Estimates, from a fitted model

For each compound: ML-estimated band gap [eV]; ML-estimated melting point T_m [K]; ML-estimated volume per atom [Å³]; ML-estimated polycrystalline Young's modulus [GPa]; ML-estimated dielectric constant
Cu2ZnSn0.2Ge0.8S4: 1.98, 1287, 19.00, 88, 9.8
InO6SbCu2: 2.45, 1618, 11.47, 161, 12.6
KBaCo0.7Fe0.3O3: 1.45, 1401, 17.51, 67, 12.4
CrTe0.9Se0.1O4: 2.55, 1438, 12.18, 159, 10.5
Cu0.2Ga1.8S2.65 (copper gallium sulfide): 2.56, 1350, 21.0, 67, 9.4
PbBi0.4Sb0.6O2I: 2.30, 1014, 22.3, 50, 34.3
Ca2CrHO4: 3.13, 1838, 11.32, 160, 12.0
Bi2Se2.57S0.43: 0.37, 973, 28.0, 52, 88
Ca8Al10Y12O41 (calcium aluminum yttrium oxide): 6.24, 2107, 11.42, 239, 16.3
Cd5In2Te8 (cadmium indium telluride): 1.35, 1103, 33.6, 35.9, 11.1
KScNHO5: 4.44, 891, 12.43, 52, 7.4
NaAlCd2Te4 (sodium aluminum cadmium telluride): 1.93, 1073, 32.2, 28.9, 10.5
SrSiCdSe4: 2.91, 1259, 26.9, 48.1, 10.7
Cs2PbCl3Br3: 2.47, 687, 34.1, 14.5, 8.1
Cd0.99Zn0.01S (cadmium zinc sulfide): 2.45, 1670, 25.0, 48.5, 8.6
KBr0.16Cl0.84 (Fm-3m): 7.82, 1002, 32.0, 22.5, 4.81